# Properties predicted by machine learning for materials that may not exist

* Sc3Ni4Si2 (P-3m1, #164): ML-r2SCAN estimated band gap in the presence of spin-orbit coupling 0.0 eV
* Ti8GaAsO19 (P2/c): ML-r²SCAN+U estimated band gap in the presence of spin-orbit coupling 2.4 eV
* Rh2AuLa3 (P4/mmm, #123): ML-r2SCAN estimated band gap in the presence of spin-orbit coupling 0.0 eV
* Zr2OSe3 (P-3m1): ML-HSE06 estimated band gap in the presence of spin-orbit coupling 1.1 eV
* Y2Rh3CuAs4 (P-4m2, #115): ML-r2SCAN estimated band gap in the presence of spin-orbit coupling 0.0 eV
* ordered Y8Se0.5S0.5 (P1, #1): ML-r2SCAN estimated band gap in the presence of spin-orbit coupling 0.0 eV
* Nb3W3SnNi (R3, #146): ML-r2SCAN estimated band gap in the presence of spin-orbit coupling 0.0 eV
* NaGaCoTe3 (P21/m, #11): ML-HSE06 estimated band gap in the presence of spin-orbit coupling 0.9 eV
* AgSbCl6 (C2/m): ML-r²SCAN+rVV10 estimated band gap in the presence of spin-orbit coupling 1.0 eV
* Pr3SbSe3 (I4132): ML-HSE06 (remark: 4f levels left out) estimated band gap in the presence of spin-orbit coupling 0.6 eV
* SrMg3Pt (P-6m2): ML-r2SCAN estimated band gap in the presence of spin-orbit coupling 0.0 eV
* Mo5Se3S2Br3F2 (Pc, #7): ML-HSE06 estimated band gap in the presence of spin-orbit coupling 1.3 eV
* Y4In2Ge9I3Br6O9 (P21/c, #14): ML-HSE06 estimated band gap in the presence of spin-orbit coupling 0.7 eV
* Li2CaMgSb2 (P-4m2, #115): ML-HSE06 estimated band gap in the presence of spin-orbit coupling 1.2 eV
* Ni5Au (Cmmm, #65): ML-r2SCAN estimated band gap in the presence of spin-orbit coupling 0.0 eV
* MnPtTe5 (Cmcm): ML-HSE06 estimated band gap in the presence of spin-orbit coupling 0.0 eV
* TiNbCrMn (F-43m): ML-r2SCAN estimated band gap in the presence of spin-orbit coupling 0.0 eV
* BaPdAl9 (P63/mmc, #194): ML-r2SCAN estimated band gap in the presence of spin-orbit coupling 0.0 eV
* ordered SrTe0.5S0.5 (R-3m, #166): ML-r²SCAN+rVV10 estimated band gap in the presence of spin-orbit coupling 1.8 eV
* NiPb(BO3)2 (Cc): ML-r²SCAN+U estimated band gap in the presence of spin-orbit coupling 1.4 eV
* CN (F-43m, #216): ML-HSE06 estimated band gap in the presence of spin-orbit coupling 5.5 eV
* PbNbSbO6 (P312, #149): ML-HSE06 estimated band gap in the presence of spin-orbit coupling 2.7 eV
* Sm5AlTeO12 (C2, #5): ML-HSE06 (remark: 4f levels left out) estimated band gap in the presence of spin-orbit coupling 4.9 eV
* Ba2Hg3As2O2 (I4/mmm, #139): ML-GW (G₀W₀@r²SCAN) estimated band gap in the presence of spin-orbit coupling 0.8 eV